Learned estimates of DFT results

ML-r2SCAN+rVV10 run on Ca2OS (space group Pmn21) finished: distance to the next valence band = 0.011 eV
ML-r2SCAN run on Lu4C4Se3 (space group Amm2) finished: distance to the next valence band = 0.169 eV
ML-r2SCAN run on Sc3BiSn4O14 (space group P4/ncc) finished: distance to the next valence band = 0.031 eV
ML-r2SCAN+rVV10 run on RbCs₂Sb₂Cl₉ (space group P3̄m1) finished: distance to the next valence band = 1.720 eV
ML-r2SCAN run on AuLaO₂ (space group Immm) finished: distance to the next valence band = 0.748 eV
ML-r2SCAN run on Zr2MoO4(SeO3)2 (space group Pnma) finished: distance to the next valence band = 0.000 eV
ML-r2SCAN+rVV10 run on AlGaBaS₄ (space group Pnma) finished: distance to the next valence band = 0.001 eV
ML-r2SCAN run on Mg₂KRb₂Cl₇ (space group Ibam) finished: distance to the next valence band = 0.004 eV
ML-r2SCAN run on YLiSO (space group R3̄m) finished: distance to the next valence band = 0.001 eV
ML-r2SCAN run on Ni₂CaSr₃Cd₂Ge₄O₁₆ (space group Pm) finished: distance to the next valence band = 0.015 eV
ML-r2SCAN+rVV10 run on SmNaS₂ (space group R3̄m) finished: distance to the next valence band = 0.003 eV
ML-r2SCAN run on In₂Pb₄S₇ (space group P6₃/mmc) finished: distance to the next valence band = 0.013 eV
ML-r2SCAN run on ScTaCo2Bi2 (space group Pmn21) finished: distance to the next valence band = 0.035 eV
ML-r2SCAN run on Ca(NH2)2 (space group P21/c) finished: distance to the next valence band = 0.005 eV
ML-r2SCAN run on SrCa2MoN4 (space group Pbca) finished: distance to the next valence band = 0.000 eV
ML-r2SCAN+rVV10 run on HfBaTe₃ (space group C2/c) finished: distance to the next valence band = 0.076 eV
ML-r2SCAN+rVV10 run on BeIBr (space group Ima2) finished: distance to the next valence band = 0.077 eV
ML-r2SCAN run on Na₃Rb₂P₃O₁₀ (space group Pm) finished: distance to the next valence band = 0.005 eV
ML-r2SCAN+rVV10 run on Sn₂Sr₅P₆ (space group Pbam) finished: distance to the next valence band = 0.001 eV
ML-r2SCAN run on Mo₄Ag₄NaO₁₈ (space group Imm2) finished: distance to the next valence band = 0.094 eV
ML-r2SCAN+rVV10 run on Be₂SrTl₂F₈ (space group R3̄m) finished: distance to the next valence band = 0.051 eV
ML-r2SCAN+rVV10 run on SbI₂F₅ (space group Immm) finished: distance to the next valence band = 0.672 eV
ML-r2SCAN+rVV10 run on Si₂₂F₂₈Br₂N₄O₂PtS₂ (space group P1̄) finished: distance to the next valence band = 0.168 eV
ML-r2SCAN+rVV10 run on Mg₃AsN (space group Pnma) finished: distance to the next valence band = 0.003 eV